# Learned estimates of DFT results (not calculations)

ML-r2SCAN+rVV10 predicts that ZnScAsSe$_{3}$ (Cmcm) has an estimated ∂E$_{g}$/∂(ln V) of 0.75 eV.

ML-r²SCAN predicts that Mg$_{3}$Be$_{4}$SiAg$_{2}$Te$_{10}$ (P3m1) has an estimated ∂E$_{g}$/∂(ln V) of -0.18 eV.